Machine-learning estimates, not calculations

surrogate r2SCAN+rVV10 predicts that Ag2ZnSnS4(103) [I-42m] on Cs2PtC2(10-10) [P-3m1] has a work of separation of 0.67 J/m^2.